A fitted model's guesses.

Within ML-r²SCAN+rVV10, TiOBr in bilayer form (remark: this method failed a lab check) is found to have an energy per unit area required to separate the layers of 0.23 J/m2.